Machine-learning estimates, not calculations

Within estimated r2SCAN+rVV10, Ru(0001) on Mo-ended SrMoO3(001) (cubic perovskite structure) (remark: this method has passed no lab check, and failed one on pairs that react) is found to have a work of separation of 3.02 J/m².
I-42d AgInS2(110) on P-3m1 SrMg2Sb2(0001) was studied in estimated r2SCAN+rVV10, where its work of separation equals 0.9 J/m².
a Cu3Au-type NbIr₃(111)/trigonal AlPO₄(0001) junction was studied in estimated r2SCAN+rVV10 (remark: this method failed a lab check: work of separation), where its work of separation equals 1.96 J/m².
a cubic NiMnSb(110)/tetragonal AgGaSe₂(101) junction was studied in estimated r2SCAN+rVV10 (remark: this method failed a lab check: work of separation), where its work of separation equals 1.15 J/m².
a tetragonal Ba₂ZnN₂(101)/β-TeO₃(112̄0) junction was studied in estimated r2SCAN+rVV10, where its work of separation equals 1.65 J/m².
Within estimated r2SCAN+rVV10, an orthorhombic ZrPtGe(001)/cubic Co₂MnGa(110) junction is found to have a work of separation of 3.52 J/m².
Within estimated r2SCAN+rVV10, Sc(0001) on TiO2(001) (anatase structure) (remark: this method failed a lab check: a work of adhesion's change between two substrates) is found to have a work of separation of 3.14 J/m².
Within estimated r2SCAN+rVV10, P63/mmc AlTi4N3(0001) on R-3m RbErO2(10-14) (remark: this method failed a lab check: work of separation) is found to have a work of separation of 1.55 J/m².
a hexagonal Ti₂AlC(0001)/cubic YPd₃(100) junction was studied in estimated r2SCAN+rVV10, where its work of separation equals 4.64 J/m².
Within estimated r2SCAN+rVV10, a trirutile MgSb₂O₆(101)/monoclinic AlWO₄(201̄) junction is found to have a work of separation of 0.57 J/m².
the CuPd(110)–ZnWO₄(010) interface was studied in estimated r2SCAN+rVV10 (remark: this method failed a lab check: a work of adhesion's change between two substrates), where its work of separation equals 0.92 J/m².
a D8m W₅Si₃(101)/β-BaCu₄S₃(010) junction was studied in estimated r2SCAN+rVV10 (remark: this method failed a lab check: work of separation), where its work of separation equals 1.39 J/m².
Within estimated r2SCAN+rVV10, a cubic NiAl(110)/tetragonal AlInAs₂(100) [zincblende (110)] junction (remark: this method failed a lab check: work of separation) is found to have a work of separation of 1.69 J/m².
a hexagonal Pm(0001)/B2 TbZn(110) junction was studied in estimated r2SCAN+rVV10, where its work of separation equals 2.39 J/m².
Within estimated r2SCAN+rVV10, a cubic AlSb(100)/orthorhombic CsS(101) junction is found to have a work of separation of 0.75 J/m².
a rhombohedral RbNdSe₂(0001)/SiO₂(101) [P4₁2₁2] junction was studied in estimated r2SCAN+rVV10, where its work of separation equals 0.74 J/m².
a face-centered cubic Ag(100)/tetragonal ZnGeAs₂(100) junction was studied in estimated r2SCAN+rVV10 (remark: this method failed a lab check: work of separation), where its work of separation equals 1.29 J/m².
the Ca(111)–AlN(101̄0) interface was studied in estimated r2SCAN+rVV10 (remark: this method failed its lab check), where its work of separation equals 1.76 J/m².
Fm-3m NdS(100) on Pmna PdP2O6(010) was studied in estimated r2SCAN+rVV10 (remark: this method failed a lab check: work of separation), where its work of separation equals 1.5 J/m².
the TiN(001)–BiOCl(001) interface was studied in estimated r2SCAN+rVV10 (remark: this method failed a lab check: a work of adhesion's change between two substrates), where its work of separation equals 0.64 J/m².
P63/mmc Ti(10-10) on Fm-3m VN(100) was studied in estimated r2SCAN+rVV10, where its work of separation equals 4.57 J/m².
a rhombohedral perovskite CsGeI₃(112̄0)/cubic TiPtSn(110) junction was studied in estimated r2SCAN+rVV10, where its work of separation equals 1.21 J/m².
Within estimated r2SCAN+rVV10, the Y(0001)–Al-terminated LiAlO₂(101) interface (remark: this method failed a lab check: a work of adhesion's change between two substrates) is found to have a work of separation of 2.54 J/m².
Within estimated r2SCAN+rVV10, a tetragonal MgF₂(101)/rosiaite-type PbSb₂O₆(112̄0) junction is found to have a work of separation of 0.84 J/m².
P41212 MgAs4(101) on P4/nmm WO3(001) was studied in estimated r2SCAN+rVV10, where its work of separation equals 0.77 J/m².
Within estimated r2SCAN+rVV10, an orthorhombic PtGe₂(101)/orthorhombic GeSe(100) junction (remark: this method failed a lab check: work of separation) is found to have a work of separation of 0.71 J/m².
Within estimated r2SCAN+rVV10, a face-centered cubic Au(110)/hexagonal VP(101̄0) junction is found to have a work of separation of 2.08 J/m².
a cubic YH₂(111)/NaCl-type HgPo(100) junction was studied in estimated r2SCAN+rVV10, where its work of separation equals 1.83 J/m².
Within estimated r2SCAN+rVV10, a tetragonal WSi₂(001)/hexagonal WC(101̄0) junction is found to have a work of separation of 3.56 J/m².
Within estimated r2SCAN+rVV10, Fm-3m K2SiF6(111) on P63/mmc WS2(0001) is found to have a work of separation of 0.23 J/m².
Within estimated r2SCAN+rVV10, a D0a Cu₃Al(100)/cubic LuRh₂(111) junction is found to have a work of separation of 3.96 J/m².
Within estimated r2SCAN+rVV10, Fm-3m Xe(111) on Fm-3m Cs2ZrCl6(111) is found to have a work of separation of 0.14 J/m².